Neural-network predictions for real and hypothetical materials (not calculations).

We ran ML-r²SCAN+rVV10 with HSE06 band edges on monolayer α-In2Se3 (octahedral In down) on Ti3C2Cl2 (remark: this method failed a lab check) and found that its Schottky barrier height for electrons is -0.2 eV.
We ran ML-r²SCAN+rVV10 with HSE06 band edges on monolayer PbI2 on Au(100) (remark: this method failed a lab check) and found that its Schottky barrier height for electrons is 0.2 eV.
We ran ML-r²SCAN+rVV10 with HSE06 band edges on the Sc(10-10)/1L-GaTe contact (remark: this method failed a lab check) and found that its Schottky barrier height for electrons is 1.2 eV.
We ran ML-r²SCAN+rVV10 with HSE06 band edges on monolayer SnS on Cd(10-10) (remark: this method failed a lab check) and found that its Schottky barrier height for electrons is 0.8 eV.